{"compound": "C7H5NOP", "space_group": "#15", "method": "ML-r²SCAN+rVV10", "hole effective mass m_p* [m₀]": 6.3}
{"compound": "scandium monoxide(010)", "space_group": "#59", "method": "ML-r²SCAN", "adsorption energy E_ads of F at the r2SCAN level [eV]": -3.27}
{"compound": "Ti-Ga-Ir-Pt compound Ti6Ga5Ir3Pt4", "space_group": "#164", "system": "Ti_i migration, path: the easiest", "method": "ML-r²SCAN on a learned potential's paths", "migration energy barrier [eV]": 1.08}
{"compound": "Zn3B19N16", "space_group": "#164", "method": "ML-HSE", "estimated bandgap energy [eV]": 0.00}
{"compound": "Pd(001) on LaOCl(001) (matlockite structure)", "method": "ML-r²SCAN+rVV10 with HSE06 band edges", "n-type Schottky barrier [eV]": 2.13}
{"compound": "Ca2GaAlO5 (calcium gallium aluminum oxide)", "space_group": "#36", "system": "(131)-oriented surface", "method": "ML-r²SCAN", "valence band maximum below the vacuum level [eV]": 5.43}
{"compound": "Pm-3m TmAu(100) on Fm-3m Cu(110), fit 4", "method": "ML-r²SCAN+rVV10", "remark": "this method failed a lab check", "work of separation per unit area [J m⁻²]": 3.17}
{"compound": "Bi3AgFe5B3O15", "space_group": "#40", "method": "ML-HSE", "high-frequency dielectric constant": 4.99}